Machine-learning estimates, not calculations

{"formula": "4H-SiC", "case": "Sc_Si–Cl_i pair", "xc": "ML-HSE06", "remark": "shallow levels aren't counted", "(0/2-) CTL above the VBM [eV]": 2.81}
{"formula": "monoclinic HfO2", "sg": "P21/c", "case": "Cd on Hf's site next to interstitial Ni", "xc": "ML-HSE06", "remark": "shallow levels aren't counted", "(0/-) CTL above the VBM [eV]": 2.76}
{"formula": "monoclinic ZrO2", "sg": "P2_1/c", "case": "B_Zr–Si_Zr pair", "xc": "surrogate HSE06", "remark": "shallow levels aren't counted", "(2+/+) CTL above the VBM [eV]": 0.58}